# A fitted model's guesses for known or invented materials

Calculations on Sr_Ag in monoclinic ordered AgInSe1.5S0.5 [C2] with ML-r2SCAN+rVV10 with HSE06 band edges (remark: further charges may be stable) yield a (0/+) CTL above the VBM of 1.12 eV. Calculations on the (010) orthorhombic Sc2ZnIn2 surface [Amm2] with an ML model of the study of adsorption in HSE06+D4 (starting from r2SCAN's structures) yield a HSE06-D4 Ead of H of -0.88 eV. Calculations on Ta3B4 on top of 4H-SiC(000-1) with ML-r2SCAN with HSE06 band edges (remark: this method failed a lab check) yield an n-SBH of 0.88 eV. With ML-r2SCAN+rVV10, we obtain for the (11-1) monoclinic YSSe4 surface [C2/m] a WF of 5.59 eV. Calculations on Mg2Zr6Ti3Ni4O24 [P-1] with ML-r²SCAN yield a shear modulus of 80 GPa. Calculations on SiC2N4(110)/GaP(110) with ML-r2SCAN+rVV10 with HSE06 band edges yield a valence band discontinuity ΔEv (positive if higher in SiC2N4) of -1.81 eV. With ML-r2SCAN+rVV10, we obtain for amorphous Ni60Y40 oxide (remark: a learned potential made the glass) a modulus of elasticity in tension of 105 GPa. Calculations on a BaSn0.25Ti0.75O3/LaScO3 heterostructure (substrate: KTaO3(001)) with an ML model of a dielectric-dependent hybrid with spin–orbit coupling (remark: this method failed a lab check) yield a conduction band discontinuity ΔEc (positive if higher in LaScO3) of 2.78 eV. With ML-r2SCAN+rVV10 with HSE06 band edges, we obtain for P_S in orthorhombic TlAgS [Pnma] (in the growth that favours it most) (remark: further charges may be stable) a defect formation enthalpy with the Fermi energy at midgap of 1.32 eV. Calculations on CuSi2O5 [Pnna] with ML-r²SCAN yield a predicted band gap of 1.91 eV. Calculations on monoclinic Tl2Cu2US4 [C2/m] with ML-r²SCAN yield an electron effective mass m* of 3.9 m0. With ML-r²SCAN, we obtain for the S impurity in HCP Co at T = 400 K a GB segregation free energy of -1.01 eV. Calculations on monoclinic Gd2Lu4Sn6O21 [P2_1] with ML-HSE06, on the structure from r2SCAN yield a high-frequency dielectric constant of 3.91. Calculations on amorphous 78.6Nb2O5-21.4HfO2 (mol%) with ML-r²SCAN (remark: a learned potential made the glass) yield a zero-frequency dielectric constant of 22.7. Calculations on triclinic Mg4Ge4As3P2N3 [P1] with ML-r²SCAN yield a hole effective mass of 0.51 m0. Calculations on amorphous Si0.9Mg0.1O1.244N0.437 with ML-r²SCAN (remark: a learned potential made the glass) yield a predicted band gap including tail states of 3.76 eV.